Machine-learning estimates, not calculations

| Formula | Space group | Case | Theory | Remark | Result |
|---|---|---|---|---|---|
| o-hafnia | Pca2₁ | Cu_Hf-Beᵢ pair | ML-predicted DFT-HSE06 | shallow levels aren't counted | transition level ε(+/0) measured from the VBM 1.33 eV |
| alpha-Al2O3 | R-3c | Fe on Al's site next to interstitial Cu | ML-DFT-HSE06 | shallow levels aren't counted | transition level ε(3+/2+) measured from the VBM 0.57 eV |